Estimates from a network trained on simulations for materials that may not exist (not simulated directly):

hillite (Ca2Zn(PO4)2·2H2O) / ML-DFT-r2SCAN / high-frequency dielectric constant: 2.8
Au(111)/trigonal boria-type B2O3(01−11) / ML-r2SCAN+rVV10 (remark: this method failed a lab check) / work of interfacial separation per unit area: 0.3 J/m²
francium sodium silver arsenide FrNa2Ag3As2 [R-3m, No. 166] / ML-DFT-HSE06 / predicted Eg: 1.0 eV
Na2ScUCrS6 [Fdd2, No. 43] / ML-DFT-r2SCAN / κL (avg., isotopically pure, 300 K, r2SCAN-BTE): 2.0 W m-1 K-1